At the ML-r²SCAN level, rhombohedral Sc2Rh3In in R-3m shows a Drude plasma energy ħΩ_p of 3.9 eV.
At the ML-r²SCAN level, trigonal Rh3Zn2Ge in P-3m1 shows a Drude plasma energy ħΩ_p of 4.9 eV.
According to ML-r²SCAN, a dilute Mn solute in hexagonal Al in P6_3/mmc has a solution energy E_sol (elemental solute reference) of -0.5 eV.
At the ML-r2SCAN+rVV10 with HSE06 band edges level, the TiS2(0001)/B6O(0001) heterojunction shows a valence-band edge of the film above that of the substrate of 2.5 eV.
At the ML-r²SCAN level, rhenium in aluminum at 500 K shows a GB segregation free energy of -0.3 eV.
According to ML-r²SCAN, a (010) slab of triclinic ordered Ti0.125Zr0.875O2 in P1 has a surface energy σ of 1.4 J/m^2.
According to ML-r2SCAN+rVV10, CuCd2AlSe4 in Cm has a CBM effective mass of 0.12 m₀.
At the ML-r²SCAN level, tetragonal Cu4ZrSe4 in I-42m shows a hole mass of 1.6 m₀.
At the ML-r2SCAN+rVV10 level, a neutral vacancy on the Sr sublattice (V(Sr)) in tetragonal Sr8Bi5I in I-4 (Sr-rich) shows a defect formation enthalpy ΔHf of 3.0 eV.
According to ML-HSE, La on Sr's site in Sr3Ga2O6 in I4/mmm (remark: further charges may be stable) has a donor level (0/+) above Ev of 2.9 eV.
At the ML-r²SCAN level, monoclinic Au2Zn8Sn in C2/m shows a bulk modulus of 84 GPa.
According to an ML model of a dielectric-dependent hybrid+SOC, the KTa0.25Sb0.75O3/AgTa0.25Nb0.75O3 heterojunction on a (001) SrHf0.5Sn0.5O3 substrate (remark: this method failed a lab check) has a conduction-band edge of the second layer above that of the first layer of 0.7 eV.
According to ML-r²SCAN, monoclinic Na2KAlF6 in P2_1/c (at 300 K) has an isotope-pure lattice thermal conductivity (LTC) of 1.3 W/mK.
At the ML-r²SCAN level, amorphous Te69Ba24Sr7 oxide (remark: a learned potential made the glass) shows a DC dielectric constant of 16.
According to ML-r2SCAN+rVV10 with HSE06 band edges, interstitial Co in CdAlSbS in R3m (in the growth that favours it most) (remark: further charges may be stable) has a defect formation energy with EF halfway between the VBM and CBM of 2.3 eV.
According to ML-r2SCAN with HSE06 band edges, BeCu in contact with Si(001), with Y segregation (remark: this method failed a lab check) has an electron injection barrier of 0.3 eV.
According to ML-r²SCAN, tetragonal Zr2TaCo2C3 in I4/mmm has a bulk modulus of 228 GPa.
At the ML-r²SCAN level, a (310) slab of tetragonal Ba2Ni2Si in P4/mbm shows a DFT-r2SCAN adsorption energy of atomic carbon of 2.2 eV.
At the ML-r2SCAN+rVV10 level, OsB2(110) with a Rh(111) overlayer (remark: this method failed a lab check) shows a W_sep of 4.6 J/m^2.
At the ML-r²SCAN level, monoclinic Sc4RhPt5 in C2/m shows an estimated electronic band gap of 0.0 eV.
At the ML-r²SCAN level, Ti in Ni at 550 K shows a GB segregation free energy of -0.4 eV.
According to ML-r²SCAN, a (100) slab of triclinic Na26ScNb7O32 in P1 has a surface energy σ of 0.6 J/m^2.
At the ML-r²SCAN level, trigonal Ta2NbRhAu in P-3m1 shows a Drude plasma energy ħΩ_p of 4.5 eV.
At the ML-r2SCAN+rVV10 level, C49-type TiSi2(010) with a W(110) overlayer (remark: this method failed a lab check) shows a W_sep of 4.5 J/m^2.
At the ML-r²SCAN level, the (011) surface of Co8Ge in Fmmm shows a surface energy σ of 2.1 J/m^2.
According to ML-r²SCAN, orthorhombic Ba16Ga4Tc3Pd in C222 has an estimated electronic band gap of 0.0 eV.
According to ML-r2SCAN on a learned potential's paths, Mo diffusion via vacancies in cubic Mo3Ta in Pm-3n (path: the easiest) has a diffusion energy barrier of 1.2 eV.
At the ML-r²SCAN level, the (112) surface of ZnTiNb2O8 in P-4m2 shows a surface energy σ of 0.9 J/m^2.
At the ML-r²SCAN level, a (010) slab of orthorhombic Cu2Se3 in Fdd2 shows a surface energy σ of 0.2 J/m^2.
At the ML-r²SCAN level, amorphous 48.1Ta2O5-38.5ZrO2-13.3SiO2 (mol%) (remark: a learned potential made the glass) shows a DC dielectric constant of 18.
At the ML-r²SCAN level, triclinic CaAl2In2B4C18 in P1 shows a static k value of 15.
At the ML-r2SCAN+rVV10 level, the (11-1) surface of CsRb(TeH)(CoH) in Pm shows a surface energy σ of 0.3 J/m^2.